Estimates from a network trained on simulations (not first-principles results):

compound & symmetry & functional & remark & ω_max(Γ) [cm^-1] \\
\hline
Fe6AlGe & P4/mmm & ML-r²SCAN & without LO-TO splitting & 342 \\
Rb4CaCl6 & R-3c & ML-r2SCAN+rVV10 & without LO-TO splitting & 251 \\
NbCoRuSn & P-3 & ML-r²SCAN & without LO-TO splitting & 235 \\
CaPd3Sn2 & P-3m1 & ML-r²SCAN & without LO-TO splitting & 198 \\
Cs3FeCo4F16 & Pca21 & ML-r2SCAN+U & without LO-TO splitting & 602 \\
Sc2GeSe4 & C2/m & ML-r2SCAN+rVV10 & without LO-TO splitting & 277 \\
Hf3Zn3Sn2Ge3Pt & R3 & ML-r²SCAN & without LO-TO splitting & 225 \\
Ti2Pd2AlSb & I-42d & ML-r²SCAN & without LO-TO splitting & 324 \\
CsGaCl3 & P-1 & ML-r2SCAN+rVV10 & without LO-TO splitting & 370 \\
ZnFeS2 & P-4m2 & ML-r2SCAN+U+rVV10 & without LO-TO splitting & 320 \\
HfCO4 & P21 & ML-HSEsol & without LO-TO splitting & 1582 \\
Ba2YSbO6 & P21/c & ML-r²SCAN & without LO-TO splitting & 759 \\